Machine-learning estimates for possibly hypothetical materials (not calculations)

[ML-r2SCAN, quasi-harmonic to first order] Cu3Ni4Sb4Pd21 (Pmm2): r²SCAN orientation-averaged coefficient of linear thermal expansion at 300 K = 13 ppm/K
[ML-r2SCAN with HSE06's shift] amorphous Nb62Si21Ga17 oxide (remark: a learned potential made the glass; this method failed a lab check): estimated Tauc bandgap E_g = 4.4 eV
[ML-r2SCAN] Sc2Ru2Bi2C (C2/m, no. 12): estimated bandgap = 0.0 eV
[ML-r2SCAN+U] P2O5 (P4/n, no. 85), point defect Vac_O^×, O-rich regime: defect formation energy = 3.7 eV
[ML-r2SCAN+rVV10] (10-1) BaYbMgAs2 surface (C2, no. 5): surface formation energy = 0.8 J m⁻²
[ML-r2SCAN] Au2CdIn2 (P6_3/mmc, no. 194): estimated bandgap = 0.0 eV
[ML-r2SCAN+rVV10, quasi-harmonic to first order] CuGaS2 (I-42d, no. 122): r²SCAN orientation-averaged coefficient of linear thermal expansion at 300 K = 9 ppm/K
[ML-r2SCAN with HSE06 band edges] Al5As3Se3 (Pmm2, no. 25), point defect As_Al (remark: further charges may be stable): ε(+/0) − E_v = 0.9 eV
[ML-r2SCAN] amorphous Si0.68Al0.14Mg0.11B0.07O0.819N0.644 (remark: a learned potential made the glass): static relative permittivity = 7.1
[ML-r2SCAN] (001) Ag3Se2 surface (P-42_1m, no. 113): E_ad of H using r²SCAN = 0.2 eV
[ML-r2SCAN] AcTaO4 (I4_1/a, no. 88): ion-clamped dielectric constant = 3.8
[ML-r2SCAN] Rb3PaSn2S6 (P-1, no. 2), temperature: 300 K: lattice contribution to thermal conductivity in the isotopically pure limit = 0.8 W/m-K
[ML-r2SCAN] omega-phase Ti, isolated Pt solute atom: dissolution energy from the elemental solute = -1.8 eV
[ML-HSE06] amorphous Ga9As29Sb22S40 (remark: a learned potential made the glass): estimated bandgap without tail states = 1.8 eV
[ML-r2SCAN with HSE06's shift] amorphous Sb28Te43S29 (remark: a learned potential made the glass; this method failed a lab check): estimated Tauc bandgap E_g = 0.8 eV
[ML-r2SCAN+rVV10 with HSE06 band edges] SrTiO3 (110) [Pm-3m]/TiS3 (001) [P2_1/m] heterostructure, lattice match 2: ΔE_v (SrTiO3 relative to TiS3) = -1.1 eV